Properties predicted by machine learning for known or invented materials

ML-DFT-r2SCAN run on tetragonal Au8Pt4Ca in I4/mmm, No. 139, Au/Pt site exchange, charge: 0 finished: swap energy ΔE_swap for two nearby atoms = 0.1 eV
ML-r²SCAN+rVV10 run on BaSr7In4O12H4 in Cm finished: formation energy from the elements = -2.2 eV/atom
ML-HSE06 with spin–orbit coupling run on In0.5Ga0.5As/Hg0.5Cd0.5S on InP(110) (remark: this method failed a lab check) finished: valence band discontinuity ΔEv (positive if higher in In0.5Ga0.5As) = 0.9 eV
ML-DFT-r2SCAN run on BaSc on amorphous HfO2 (remark: a learned potential made the glass; this method failed a lab check) finished: gate electrode EWF = 3.2 eV
ML-DFT-HSE06 run on monoclinic Mg5Ge5Sb6As4 in C2/c, No. 15 finished: estimated bandgap energy = 1.0 eV
ML-HSE06 with spin–orbit coupling run on Al0.1875Ga0.8125As0.9375Sb0.0625/Sn0.0625Ge0.9375 heterojunction on a (110) GaAs substrate (remark: this method failed a lab check) finished: conduction band discontinuity ΔEc (positive if higher in Ge0.9375Sn0.0625) = -0.2 eV
ML-DFT-HSE06 run on cubic K3OCl in Pm-3m, No. 221, Cl-on-O antisite (remark: further charges may be stable) finished: ε(0/+) − Ev = 2.4 eV
ML-r²SCAN+rVV10 run on Ni3As2 in Ibam finished: estimated bandgap energy = 0.0 eV
ML-DFT-r2SCAN run on Cs3ScO3 in C2/m finished: mh = 8 m_0
ML-DFT-r2SCAN run on orthorhombic Zn4Mg7Ge6 in Cmmm, No. 65 finished: estimated bandgap energy = 0.0 eV
ML-r²SCAN+rVV10 run on tetragonal Sr4AsS2Cl in I4/mmm, No. 139 finished: formation energy from the elements = -2.3 eV/atom
ML-DFT-r2SCAN run on hexagonal InPt2Zr in P6_3/mmc, No. 194 finished: resistivity ρ at 300 K = 29 μΩ-cm
ML-r²SCAN+U+rVV10 run on Tl3Mg2Cl8 in P-1 finished: formation energy from the elements = -1.5 eV/atom
ML-DFT-r2SCAN run on Ba8V16Si2Ru in P63mc, (10-13) surface finished: surface formation energy = 0.6 J m⁻²
ML-r²SCAN+rVV10 run on HTcO2F4 in P-421m, (001) surface finished: surface formation energy = 0.1 J m⁻²
ML-r²SCAN+rVV10 with HSE06 band edges run on Fm-3m Cu(100) on R-3 ZnSnF6(01-12) (remark: this method failed a lab check) finished: Schottky barrier height for electrons = 0.1 eV